# ML estimates for possibly hypothetical materials

* Sr2MgIn2Ru2O9 (P-1): ML-DFT-r2SCAN predicted band gap 0.29 eV
* In$_9$Mn$_5$NiSr$_3$Zn$_2$ (R-3m, #166): ML-DFT-r2SCAN predicted band gap 0.00 eV
* Cd$_2$Y$_{13}$ (P-1, #2): ML-DFT-r2SCAN predicted band gap 0.00 eV
* Am$_2$BaMnS$_5$ (I4/mcm, #140): ML-DFT-r2SCAN predicted band gap 0.00 eV
* Au$_2$Hf$_2$O$_5$ (C2/m, #12): ML-DFT-r2SCAN predicted band gap 0.74 eV
* La4SiAs2S (P2/m): ML-DFT-r2SCAN predicted band gap 0.00 eV
* Cs3Rb3As2S8 (Pmc21): ML-r2SCAN+rVV10 predicted band gap 2.27 eV
* NiSb$_8$ (I4/mmm, #139): ML-DFT-PBEsol predicted band gap 0.00 eV
* Al$_5$LiTe$_8$ (C2, #5): ML-r2SCAN+rVV10 predicted band gap 1.68 eV
* SbSc$_4$Te$_3$ (P6$_3$/mmc, #194): ML-r2SCAN+rVV10 predicted band gap 0.00 eV
* GaMgSn$_2$ (P4/mmm, #123): ML-DFT-r2SCAN predicted band gap 0.00 eV
* Ba2Ca3Si12Ni4 (P2/m): ML-DFT-r2SCAN predicted band gap 0.00 eV
* GaMnY (Imma, #74): ML-DFT-r2SCAN predicted band gap 0.00 eV
* AlCuP$_2$S$_6$ (P3$_1$21, #152): ML-r2SCAN+rVV10 predicted band gap 2.15 eV
* Mn$_3$O$_{13}$P$_3$ (P2$_1$/m, #11): ML-DFT-r2SCAN predicted band gap 0.42 eV
* BrHKORb (P2$_1$/m, #11): ML-DFT-r2SCAN predicted band gap 4.16 eV
* Mg$_4$Mn$_6$O$_{15}$Rb (Im-3m, #229): ML-DFT-r2SCAN predicted band gap 0.00 eV
* Al$_2$CsN$_3$Na$_8$Te$_2$ (P4/mmm, #123): ML-DFT-r2SCAN predicted band gap 0.00 eV
* La4Zn2O (Fd-3m): ML-DFT-r2SCAN predicted band gap 0.00 eV
* RuSb$_2$Sc (P4/nmm, #129): ML-DFT-r2SCAN predicted band gap 0.00 eV
* BrF$_3$Tc (P-1, #2): ML-r2SCAN+rVV10 predicted band gap 1.47 eV
* CMgSc$_2$Ti (P4/mmm, #123): ML-DFT-r2SCAN predicted band gap 0.00 eV
* B$_4$Ta$_3$W$_3$ (Amm2, #38): ML-DFT-r2SCAN predicted band gap 0.00 eV
* Ce$_4$N$_2$STe$_2$ (C2/m, #12): ML-r2SCAN+rVV10 predicted band gap 0.00 eV